Estimated by a model fitted to DFT

At the estimated r2SCAN+rVV10 level, the palladium(110) [Fm-3m]/scandium trialuminide (100) [Pm-3m] interface shows an interface separation energy of 4.52 J/m².
According to estimated r2SCAN+rVV10, the ditellurium pentoxide (100) [P2₁]/Th₂N₂Te(101) [I4/mmm] interface has an interface separation energy of 1.95 J/m².
At the estimated r2SCAN+rVV10 level, the copper dialuminide (110) [I4/mcm]/calcium metaborate (001) [Pbcn] interface (remark: this method failed a lab check: work of separation) shows an interface separation energy of 0.63 J/m².
According to estimated r2SCAN+rVV10, the lanthanum monosulfide (100) [Fm-3m]/iron(II,III) oxide (100) [Fd-3m] interface has an interface separation energy of 1.93 J/m².